{"compound": "Y6BiAs5", "space_group": "C2/m", "method": "ML-HSE", "predicted bandgap [eV]": 0.00}
{"compound": "P4̄m2 AlGaAs₂(100) [zincblende (110)] on top of Pbam Y₄C₅(010)", "method": "ML-r2SCAN+rVV10", "remark": "this method failed a lab check", "ideal work of separation [J/m2]": 1.86}
{"compound": "TiNbO₃N", "space_group": "Amm2, #38", "method": "ML-r2SCANh", "predicted bandgap [eV]": 2.58}
{"compound": "non-crystalline Ge₃₄Te₂₁Se₄₅", "method": "ML-r2SCAN with HSE06's shift", "remark": "a learned potential made the glass; this method failed a lab check", "predicted Eg (Tauc) [eV]": 0.97}
{"compound": "Cr(110) contact to single-layer arsenene", "method": "ML-r2SCAN+rVV10 with HSE06 band edges", "remark": "this method failed a lab check", "Schottky barrier height for electrons [eV]": 0.84}
{"compound": "RbSb₂F₇", "space_group": "P1, #1", "method": "ML-r²SCAN", "mh [mₑ]": 5.7}
{"compound": "bilayer Tl2Te5 (group 15)", "method": "ML-r2SCAN+rVV10", "remark": "this method failed a lab check", "W_sep [J/m2]": 0.368}
{"compound": "KV₃SeO₈", "space_group": "C2/c, #15", "method": "ML-r2SCAN and HSE06", "static dielectric constant ε0": 9.6}
{"compound": "P3̄m1 Sb₂Te(0001) on top of Fd3̄m Ge(110), fit 3", "method": "ML-r2SCAN+rVV10 with HSE06 band edges", "remark": "this method failed a lab check", "Schottky barrier height for electrons [eV]": 0.65}
{"compound": "non-crystalline 68Al₂O₃–27Ta₂O₅–5Nb₂O₅ (mol%)", "method": "ML-r2SCAN with HSE06's shift", "remark": "a learned potential made the glass; this method failed a lab check", "predicted Eg (Tauc) [eV]": 4.71}
{"compound": "amorphous ZrO₂ with a largely disordered CdPt overlayer", "method": "ML-r²SCAN", "remark": "a learned potential made the glass; this method failed a lab check", "gate electrode EWF [eV]": 4.44}
{"compound": "TiP₂O₅", "space_group": "P2₁, #4", "system": "(100) slab", "method": "ML-r²SCAN", "ionization energy [eV]": 5.43}
{"compound": "Cd₇ZnTe₈ (cadmium zinc telluride)", "space_group": "F4̄3m, #216", "system": "nitrogen atom occupying a tellurium lattice site", "method": "an ML model of the study of a defect (r2SCAN+rVV10, against HSE06's band edges, with one trapped carrier's self-interaction removed)", "remark": "further charges may be stable", "defect formation energy for a midgap Fermi level, minimized over the allowed atomic chemical potentials [eV]": 2.64}
{"compound": "crystalline Ba3YN4 on amorphous ZrO2 with 4.5 O/nm² between them", "method": "ML-r²SCAN", "remark": "a learned potential made the glass", "work of separation W_sep without relaxation [J/m2]": 3.34}
{"compound": "YLaIrMg intermetallic", "space_group": "F4̄3m, #216", "method": "ML-r²SCAN", "shear modulus [GPa]": 24.6}
{"compound": "amorphous As54La21Si25", "method": "ML-r2SCAN+rVV10", "remark": "a learned potential made the glass", "dens. [g/cm3]": 5.20}
{"compound": "LiCl(110) (rock salt type)/Ir(111) interface", "method": "ML-r2SCAN+rVV10 with HSE06 band edges", "Schottky barrier height for electrons [eV]": 4.38}
{"compound": "CsK₂Y(AsO₄)₂", "space_group": "P3̄m1, #164", "system": "lanthanum atom occupying a cesium lattice site", "method": "ML-r2SCAN with HSE06 band edges", "remark": "further charges may be stable", "(+1/0) level relative to the valence band maximum [eV]": 3.91}
{"compound": "Pm3̄m ZrRh₃(111) on top of P3̄1m PbSb₂O₆(112̄0)", "method": "ML-r2SCAN+rVV10 with HSE06 band edges", "remark": "this method failed a lab check", "Schottky barrier height for electrons [eV]": 0.84}
{"compound": "Zr₄MgO₉ (zirconium magnesium oxide)", "space_group": "P2/c, #13", "system": "(111̄) slab", "method": "ML-r²SCAN", "ionization energy [eV]": 6.98}
{"compound": "non-crystalline 53.2In₂O₃–27Ta₂O₅–19.8SiO₂ (mol%)", "method": "ML-r2SCAN+rVV10", "remark": "a learned potential made the glass", "dens. [g/cm3]": 6.86}
{"compound": "Y₁₂Ni₆Tl intermetallic", "space_group": "Im3̄, #204", "method": "ML-r²SCAN", "remark": "without LO-TO splitting", "ω_max(Γ) [cm-1]": 197}
{"compound": "Ru₂Br₅Cl", "space_group": "Amm2, #38", "system": "(100) slab", "method": "ML-r2SCAN+rVV10", "electron work function [eV]": 5.80}
{"compound": "NdBi2O4I", "space_group": "P4/mmm", "method": "ML-r²SCAN", "static dielectric constant ε0": 29.8}